Machine-learning estimates, not calculations

| Compound | Method | Remark | Result |
|---|---|---|---|
| Dy (0001) with a TaSi2 (10-11) overlayer | estimated r²SCAN+rVV10 | - | ideal work of separation (W_sep) 3.25 J/m^2 |
| CuAl2-structured Mo2B (101) with an Ir (111) overlayer | estimated r²SCAN+rVV10 | this method has passed no lab check, and failed one on pairs that react | separation work 5.18 J/m^2 |
| Rh (111) with a hexagonal Co (10-10) overlayer | estimated r²SCAN+rVV10 | - | ideal work of separation (W_sep) 4.27 J/m^2 |
| Ti2AlC (0001) with a Cu3Au (111) overlayer | estimated r²SCAN+rVV10 | - | ideal work of separation (W_sep) 4.11 J/m^2 |
| MoP2 (111) with a PtSe2 (0001) overlayer | estimated r²SCAN+rVV10 | - | ideal work of separation (W_sep) 0.63 J/m^2 |
| AlTi4N3 (0001) with an YRh2 (110) overlayer | estimated r²SCAN+rVV10 | - | ideal work of separation (W_sep) 4.7 J/m^2 |
| Sn (101) with a LuMg (110) overlayer | estimated r²SCAN+rVV10 | - | ideal work of separation (W_sep) 2.13 J/m^2 |
| LaSn3 (100) with a Cu6Sn5 (100) overlayer | estimated r²SCAN+rVV10 | - | ideal work of separation (W_sep) 1.52 J/m^2 |
| I41/amd Mo2N(101) on Pm-3m CsPbBr3(110) | estimated r²SCAN+rVV10 | this method failed a lab check: work of separation | ideal work of separation (W_sep) 1.42 J/m^2 |
| PtGe (001) with a LaRh2 (100) overlayer | estimated r²SCAN+rVV10 | - | ideal work of separation (W_sep) 3.03 J/m^2 |
| Fd-3m Ge(100) on Pnma LaScO3(001) | estimated r²SCAN+rVV10 | - | ideal work of separation (W_sep) 1.22 J/m^2 |
| Pm-3m ScPd3(100) on I4/mcm Ta2B(101) | estimated r²SCAN+rVV10 | - | ideal work of separation (W_sep) 4.21 J/m^2 |
| Si-terminated caesium chloride-structured RuSi (111) with an In (101) overlayer | estimated r²SCAN+rVV10 | this method has passed no lab check, and failed one on pairs that react | separation work 1.6 J/m^2 |
| Fm-3m BaS(100) on Pnma BaBr2(100) | estimated r²SCAN+rVV10 | - | ideal work of separation (W_sep) 0.29 J/m^2 |
| Ti3Al (0001) with a Bi4Se3 (0001) overlayer | estimated r²SCAN+rVV10 | - | ideal work of separation (W_sep) 2.65 J/m^2 |
| P63/mmc Dy(10-11) on Pm-3m LiTl(100) | estimated r²SCAN+rVV10 | - | ideal work of separation (W_sep) 2.14 J/m^2 |